# Surrogate-model predictions for real and hypothetical materials (not simulated directly)

Task: estimate the ML-r2SCAN+rVV10 with HSE06 band edges result for ML MoSSe (S side down)/Zr(0001) (remark: this method failed a lab check).
Answer: electron Schottky barrier 0.7 eV

Q: What does ML-r2SCAN+rVV10 with HSE06 band edges give for monolayer α-In2Se3 (tetrahedral In down) on ZrN(100) (remark: this method failed a lab check)?
A: The electron Schottky barrier is 0.0 eV.

Task: estimate the ML-r2SCAN+rVV10 with HSE06 band edges result for ML ZrS3/PdBi2 (remark: this method failed a lab check).
Answer: electron Schottky barrier 0.1 eV

Q: What does ML-r2SCAN+rVV10 with HSE06 band edges give for ML SnO/TaN(100) (remark: this method failed a lab check)?
A: The electron Schottky barrier is 1.5 eV.

Task: estimate the ML-r2SCAN+rVV10 with HSE06 band edges result for ML SnS/Ti3C2Cl2 (remark: this method failed a lab check).
Answer: electron Schottky barrier 1.6 eV

Task: estimate the ML-r2SCAN+rVV10 with HSE06 band edges result for monolayer antimonene on AuAl2(111) (remark: this method failed a lab check).
Answer: electron Schottky barrier 0.7 eV

Task: estimate the ML-r2SCAN+rVV10 with HSE06 band edges result for monolayer BiOBr on Cu(100) (remark: this method failed a lab check).
Answer: electron Schottky barrier -0.5 eV

Task: estimate the ML-r2SCAN+rVV10 with HSE06 band edges result for ML PdS2/Cr(110) (remark: this method failed a lab check).
Answer: electron Schottky barrier 1.1 eV

Q: What does ML-r2SCAN+rVV10 with HSE06 band edges give for monolayer ZrNCl on ZrC(100) (remark: this method failed a lab check)?
A: The electron Schottky barrier is 0.1 eV.

Task: estimate the ML-r2SCAN+rVV10 with HSE06 band edges result for ML GaTe/ZrSiS (remark: this method failed a lab check).
Answer: electron Schottky barrier 1.2 eV

Q: What does ML-r2SCAN+rVV10 with HSE06 band edges give for monolayer SnSe2 on Ru(10-10) (remark: this method failed a lab check)?
A: The electron Schottky barrier is 0.4 eV.

Task: estimate the ML-r2SCAN+rVV10 with HSE06 band edges result for monolayer HfS2 on Ru(10-11) (remark: this method failed a lab check).
Answer: electron Schottky barrier 0.5 eV

Task: estimate the ML-r2SCAN+rVV10 with HSE06 band edges result for ML MoSSe (Se side down)/ZrSiS (remark: this method failed a lab check).
Answer: electron Schottky barrier 1.2 eV

Task: estimate the ML-r2SCAN+rVV10 with HSE06 band edges result for monolayer ZrSe2 on 1T-TaSe2 (remark: this method failed a lab check).
Answer: electron Schottky barrier 0.3 eV

Task: estimate the ML-r2SCAN+rVV10 with HSE06 band edges result for ML WSi2N4/Td-MoTe2 (remark: this method failed a lab check).
Answer: electron Schottky barrier 1.7 eV

Task: estimate the ML-r2SCAN+rVV10 with HSE06 band edges result for ML Bi2Se3/HfSiS (remark: this method failed a lab check).
Answer: electron Schottky barrier -0.6 eV